Estimates for ideal, clean interfaces

{"compound": "Bi(0001) bonded to Ti-terminated CaTiO3(010)", "method": "ML-predicted r2SCAN+rVV10", "remark": "this method failed a lab check: a work of adhesion's change between two substrates", "work of separation [J/m^2]": 0.4}
{"compound": "SrO(100) [Fm-3m] with a LaOBr(001) [P4/nmm] overlayer", "method": "ML-predicted r2SCAN+rVV10", "work of separation [J/m^2]": 0.3}
{"compound": "Im-3m Nb(110) on Pnma ZrPtGe(100)", "method": "ML-predicted r2SCAN+rVV10", "work of separation [J/m^2]": 3.8}
{"compound": "NaTmS2(10-14) [R-3m] with a CrB4(101) [Pnnm] overlayer", "method": "ML-predicted r2SCAN+rVV10", "remark": "this method failed a lab check: work of separation", "work of separation [J/m^2]": 1.3}